ScAs in contact with H-terminated diamond(111) | ML-DFT (r2SCAN) | specific interfacial energy 0.39 J m-2
Rb2LiVSe4 [#70] | ML-GW (G0W0 from r²SCAN) | predicted bandgap 2.79 eV
Ag5Pt4Zn2(1-12) surface [#2] | ML-DFT (r2SCAN) | work function Φ 4.78 eV
beta-silicon triboride, Se_{i} | an ML model of the study of a defect (r²SCAN, against HSE06's band edges) (remark: further charges may be stable) | defect formation energy at mid-gap under the most favorable growth conditions 3.95 eV
Al2Au2P2Se6 [C2/m], (100) surface, from the bulk band edges | ML-r²SCAN+rVV10 | ionization energy 5.42 eV
La3Pt3C5(0001) surface [#194] | ML-RPBE | oxygen adsorption energy calculated with the RPBE functional -1.07 eV
V6Mg5 [#194], diffusion of interstitial vanadium, path: the easiest | ML-r²SCAN on a learned potential's paths | migration barrier Em 0.52 eV
NaGe2N3 [#36] | ML-r²SCAN+rVV10 | effective mass of electrons 0.275 m_0
Ga4C2SeS [#82], V_{S} | ML-hybrid DFT (HSE06) (remark: further charges may be stable) | charge-state transition level (+/0) referenced to the VBM 1.03 eV
FeCo2Pt2 [#25], Co diffusion via vacancies, path: the easiest | ML-r²SCAN on a learned potential's paths | migration barrier Em 1.00 eV
BN [P63/mmc], S on N's site | ML-hybrid DFT (HSE06) (remark: further charges may be stable) | charge-state transition level (+/0) referenced to the VBM 4.13 eV
face-centered tetragonal indium, Zn in dilute solid solution | ML-DFT (r2SCAN) | enthalpy of solution from the pure element 0.41 eV
Hf3Cr4As4(100) surface [#6] | an ML model of the study of adsorption in HSE06 (starting from r²SCAN's structures) | O adsorption energy (HSE06) -2.33 eV
Cs6Br4Cl8O33 [I-42m] | ML-hybrid DFT (HSE06) | predicted bandgap 4.91 eV
amorphous As47Ga9Se44 | ML-r²SCAN+D3 (remark: a learned potential made the glass) | energy of formation -0.10 eV per atom
CaTa4CdO12 [#2] | ML-hybrid DFT (HSE06) | ε∞ 4.38
Mg2Cu2Be15 [#166] | ML-DFT (r2SCAN) | formation energy from the elements 0.01 eV per atom
a-Zr50Ti18N16Mg16 | ML-DFT (r2SCAN) (remark: a learned potential made the glass; the modulus is about 15% above a fully relaxed glass's) | Young's modulus (Y) 93 GPa
Zn15OsO16 [#65] | ML-hybrid DFT (HSE06) | predicted bandgap 0.54 eV
RbLa3Ag2Se3O3 [#121] | ML-DFT (r2SCAN) | effective mass of electrons 0.38 m_0
Al12Ni3Pd(110) surface [#223] | ML-r²SCAN+rVV10 | work function Φ 4.29 eV
Ac2MgRuO6 [#225], O diffusion via vacancies, ion charge: -2, path: the easiest | ML-r²SCAN+U on a learned potential's paths | migration barrier Em 1.02 eV
LaSnGaAl2 [P4/mmm] | ML-DFT (r2SCAN) | formation energy from the elements -0.32 eV per atom
bismuth scandate (BiScO3) [#62] | ML-hybrid DFT (HSE06) (remark: without LO-TO splitting) | ω_max(Γ) 643 cm⁻¹